Machine-learning estimates, not calculations

Within surrogate DFT-HSE06, I on O's site next to Li on Al's site in α-Al2O3 (space group R-3c) is found to have an association energy (positive = bound) for Fermi energy at mid-gap of 1.87 eV.
A silver–vacancy defect pair (Ag_Si–V_Si) in Si-I was studied in ML-estimated DFT-HSE06, where its association energy (positive = bound) for neutral defects equals 3.02 eV.
Within ML-estimated DFT-HSE06, a nitrogen–tin defect pair (N_C–Sn_C) in 4H-CSi (space group P6_3mc) is found to have an association energy (positive = bound) for (N_C–Sn_C)• from N_C• + Sn_C× of 0.27 eV.
Within ML-DFT-HSE06, a phosphorus–nitrogen defect pair (P_O–N_i) in rutile GeO2 (space group P4_2/mnm) is found to have an association energy (positive = bound) for Fermi energy at the valence band edge of -0.57 eV.
A boron–niobium defect pair (B_Ce–Nb_Ce) in fluorite CeO2 was studied in estimated DFT-HSE06, where its association energy (positive = bound) for (B_Ce–Nb_Ce)× from B_Ce′ + Nb_Ce• equals 0.64 eV.
Mg on La's site next to Zr on La's site in hexagonal La2O3 (space group P-3m1) was studied in surrogate DFT-HSE06, where its association energy (positive = bound) for neutral defects equals 4.38 eV.
An arsenic–hydrogen defect pair (As_O–H_i) in GaInO4Zn (space group P2/m) (atomically ordered alloy) was studied in ML-DFT-HSE06, where its association energy (positive = bound) for (As_O–H_i)•• from As_O• + H_i• equals -0.01 eV.
A molybdenum–vacancy defect pair (Mo_Ga–V_Ga) in monoclinic Ga2O3 was studied in ML-predicted DFT-HSE06, where its association energy (positive = bound) for (Mo_Ga–V_Ga)′ from Mo_Ga• + V_Ga′′ equals 2.31 eV.
An arsenic–carbon defect pair (As_Hf–C_O) in baddeleyite-type HfO2 was studied in ML-predicted DFT-HSE06, where its association energy (positive = bound) for (As_Hf–C_O)′ from As_Hf• + C_O′′ equals 2.79 eV.
Within ML-predicted DFT-HSE06, a carbon–chromium defect pair (C_i–Cr_i) in bixbyite In2O3 is found to have an association energy (positive = bound) for (C_i–Cr_i)•••••• from C_i•••• + Cr_i•• of -2.19 eV.
Within estimated DFT-HSE06, a sodium–yttrium defect pair (Na_Ga–Y_Ga) in zinc-blende AsGa (space group F-43m) is found to have an association energy (positive = bound) for neutral defects of 0.15 eV.
Within surrogate DFT-HSE06, a tantalum–vacancy defect pair (Ta_Ge–V_Ge) in diamond-cubic Ge is found to have an association energy (positive = bound) for (Ta_Ge–V_Ge)′′′ from Ta_Ge• + V_Ge′′′′ of 1.81 eV.
A nitrogen–cobalt defect pair (N_O–Co_i) in wurtzite OZn (space group P6_3mc) was studied in ML-DFT-HSE06, where its association energy (positive = bound) for (N_O–Co_i)•• from N_O× + Co_i•• equals 1.35 eV.
Within surrogate DFT-HSE06, a cadmium–lutetium defect pair (Cd_Zn–Lu_Zn) in zinc-blende SeZn (space group F-43m) is found to have an association energy (positive = bound) for (Cd_Zn–Lu_Zn)• from Cd_Zn× + Lu_Zn• of 0.06 eV.
Within ML-estimated DFT-HSE06, a beryllium–lutetium defect pair (Be_Ti–Lu_Sr) in tetragonal O3SrTi is found to have an association energy (positive = bound) for (Be_Ti–Lu_Sr)• from Be_Ti× + Lu_Sr• of 0.06 eV.
A vacancy–fluorine defect pair (V_Zr–F_i) in monoclinic O2Zr (space group P2_1/c) was studied in estimated DFT-HSE06, where its association energy (positive = bound) for (V_Zr–F_i)′ from V_Zr× + F_i′ equals 1.72 eV.
Within ML-predicted DFT-HSE06, Ca on Sn's site next to Cu on Sn's site in rutile SnO2 (space group P42/mnm) is found to have an association energy (positive = bound) for (Ca_Sn–Cu_Sn)× from Ca_Sn× + Cu_Sn× of 1.5 eV.
Within estimated DFT-HSE06, an aluminum–cadmium defect pair (Al_Ga–Cd_Ga) in cubic GaP is found to have an association energy (positive = bound) for (Al_Ga–Cd_Ga)′ from Al_Ga× + Cd_Ga′ of 0.04 eV.
A magnesium–phosphorus defect pair (Mg_Al–P_As) in zinc-blende AlAs was studied in ML-estimated DFT-HSE06, where its association energy (positive = bound) for (Mg_Al–P_As)′ from Mg_Al′ + P_As× equals 0.22 eV.
Within ML-predicted DFT-HSE06, a gallium–lithium defect pair (Ga_Y–Li_i) in bixbyite O3Y2 is found to have an association energy (positive = bound) for (Ga_Y–Li_i)• from Ga_Y× + Li_i• of 0.5 eV.
Within ML-estimated DFT-HSE06, a germanium–manganese defect pair (Ge_Ga–Mn_Ga) in wurtzite GaN is found to have an association energy (positive = bound) for Fermi energy at the valence band edge of -0.79 eV.
Within ML-DFT-HSE06, a magnesium–carbon defect pair (Mg_Si–C_i) in α-quartz O2Si is found to have an association energy (positive = bound) for (Mg_Si–C_i)× from Mg_Si′ + C_i• of 3.95 eV.
Within ML-estimated DFT-HSE06, C on Zr's site next to K on Zr's site in HfZrO4 (space group Pc) (an ordered alloy) is found to have an association energy (positive = bound) for Fermi level at the host's own trapped hole's level of 0.82 eV.
A calcium–yttrium defect pair (Ca_Si–Y_Si) in O4SiZr (space group I4_1/amd) was studied in ML-predicted DFT-HSE06, where its association energy (positive = bound) for Fermi energy at the valence band edge equals -0.36 eV.